Within ML-HSEsol, SnMg31Te24Se8 (Cm) is found to have a formation energy of -1.06 eV per atom.
the 4H-SiC/a-Ga0.6Ge0.4O1.7 interface was studied in ML-r2SCAN with hybrid band edges (remark: a learned potential made the glass; this method failed a lab check), where its electron barrier equals -0.64 eV.
An O-on-Zr antisite in NbZr15O32 (I222) was studied in ML-HSE06 (remark: further charges may be stable), where its transition level above valence band (+1/0) equals 0.52 eV.
a Ca(111) coating on W-terminated CuAl2-type W2B(001) was studied in ML-r2SCAN+rVV10 (remark: this method failed a lab check), where its work of separation equals 2.38 J/m².
Pnnm NiSb2(010) on Imma MgB7(011) was studied in ML-r2SCAN+rVV10 (remark: this method failed a lab check), where its work of separation equals 1.82 J/m².
crystalline Mo3AlN4 on a-ZrO2 was studied in ML-r2SCAN (remark: a learned potential made the glass), where its unrelaxed work of separation equals 2.53 J/m².
Na2Pb(OH)6 (P21) was studied in ML-r2SCAN+rVV10, where its mean electron effective mass equals 0.55 electron masses.
Within ML-r2SCAN+U, NiLa4BaO10 (P2_1/m) (remark: without LO-TO splitting) is found to have a highest zone-center phonon frequency of 744 cm⁻¹.